Machine-learning estimates, not calculations

{"compound": "rutile TiO2", "system": "Y on Ti's site next to interstitial Cu", "method": "surrogate HSE06", "binding energy (positive if they attract) (Fermi level at the host's own trapped hole's level) [eV]": 0.11}
{"compound": "α-Al2O3", "system": "substitutional C on the O site adjacent to an interstitial K atom", "method": "estimated HSE06", "binding energy (positive if they attract) (between neutral defects) [eV]": 5.3}
{"compound": "β-Si3N4", "system": "Mg occupying one Si site next to Re on the Si sublattice", "method": "ML-predicted HSE06", "remark": "shallow levels aren't counted", "transition level above valence band (+1/0) [eV]": 0.64}
{"compound": "zinc-blende InP", "space_group": "F-43m", "system": "complex of Ni in place of one In atom and Zn on the In site", "method": "ML-estimated HSE06", "E_B (neutral) [eV]": 0.41}
{"compound": "monoclinic HfO2", "space_group": "P21/c", "system": "Mn atom occupying a Hf site next to a Ta_Hf substitution", "method": "ML-predicted HSE06", "complex binding energy for total charge -1 [eV]": 0.66}
{"compound": "2H-WSe2", "space_group": "P63/mmc", "system": "complex of substitutional silicon on the selenium sublattice and an extra, interstitial copper atom", "method": "surrogate HSE06", "binding energy (positive if they attract) (Si_Se(-2) + Cu_i(+1) → Si_Se–Cu_i(-1)) [eV]": 1.28}
{"compound": "4H-SiC", "system": "Fe_i-O_i pair", "method": "ML-estimated HSE06", "remark": "shallow levels aren't counted", "(+1/0) level measured from the valence band maximum [eV]": 1.99}
{"compound": "wurtzite ZnO", "system": "P on O's site next to Si on Zn's site", "method": "ML-predicted HSE06", "binding energy (positive if they attract) (P_O(0) + Si_Zn(+2) → P_O–Si_Zn(+2)) [eV]": 0.24}
{"compound": "h-BN", "space_group": "P63/mmc", "system": "interstitial F next to B at a site normally held by N", "method": "ML-HSE06", "remark": "shallow levels aren't counted", "(0/-1) level measured from the valence band maximum [eV]": 2.79}
{"compound": "cubic BAs", "system": "Si_As-Cl_i pair", "method": "ML-HSE06", "binding energy for Si_As(-1) + Cl_i(-1) → Si_As–Cl_i(-2) [eV]": -0.2}
{"compound": "m-ZrO2", "system": "B_Zr-H_i pair", "method": "ML-predicted HSE06", "binding energy (positive if they attract) (B_Zr(+1) + H_i(+1) → B_Zr–H_i(+2)) [eV]": 0.86}
{"compound": "β-Ga2O3", "space_group": "C2/m", "system": "Fe at a site normally held by Ga adjacent to the P_O substitutional defect", "method": "estimated HSE06", "binding energy for all-neutral constituents [eV]": 0.36}
{"compound": "HfSiO4", "space_group": "I41/amd", "system": "1NN complex of Re on the Si sublattice with Cu on the Hf sublattice", "method": "ML-predicted HSE06", "binding energy (positive if they attract) (Cu_Hf(-3) + Re_Si(-1) → Cu_Hf–Re_Si(-4)) [eV]": -0.19}
{"compound": "α-quartz SiO2", "system": "complex of Lu replacing a Si atom and an O vacancy", "method": "ML-HSE06", "remark": "shallow levels aren't counted", "+1/-1 level, VBM-referenced [eV]": 4.44}
{"compound": "diamond", "system": "single Ba atom replacing C and Ge on the C sublattice on neighbouring sites", "method": "ML-predicted HSE06", "remark": "shallow levels aren't counted", "ε(+1/0) referenced to the valence band edge [eV]": 1.12}
{"compound": "bulk 2H-MoS2", "system": "single As atom replacing Mo with Na substituting for Mo as its nearest neighbour", "method": "ML-predicted HSE06", "neutral complex dissociation energy [eV]": 1.34}
{"compound": "ceria (CeO2)", "system": "In at a Ce site paired with Zr replacing a Ce atom", "method": "ML-predicted HSE06", "energy lowering upon pairing, In_Ce(0) + Zr_Ce(+1) → In_Ce–Zr_Ce(+1) [eV]": 0.6}
{"compound": "LaAlO3", "space_group": "R-3c", "system": "Pt migration by the interstitial mechanism, rhombohedral, charge +2", "method": "ML-estimated r2SCAN", "migration barrier [eV]": 2.37}
{"compound": "wurtzite GaN", "system": "In occupying one Ga site directly beside Sn on the Ga sublattice", "method": "ML-estimated HSE06", "Fermi-level-dependent binding energy at the conduction band's bottom [eV]": -0.02}
{"compound": "cubic AlAs", "system": "complex of Ga on the Al site and interstitial Cr", "method": "ML-estimated HSE06", "remark": "shallow levels aren't counted", "ε(+2/+1) above the valence band maximum [eV]": 0.37}
{"compound": "rutile GeO2", "system": "S_O-Mn_i complex", "method": "ML-estimated HSE06", "complex binding energy for total charge +2 [eV]": 0.21}
{"compound": "GaSb", "space_group": "F-43m", "system": "migration of interstitial Mo, zinc-blende, charge +1", "method": "ML-estimated HSE06", "migration barrier [eV]": 1.08}
{"compound": "germanium", "system": "Br on Ge's site next to In on Ge's site", "method": "ML-estimated HSE06", "energy gain upon Br_Ge(+1) + In_Ge(-1) → Br_Ge–In_Ge(0) [eV]": 1.07}
{"compound": "α-CaF2", "system": "Si replacing a Ca atom paired with substitutional Sr on the Ca sublattice", "method": "estimated HSE06", "binding energy with pair and constituents neutral [eV]": 0.27}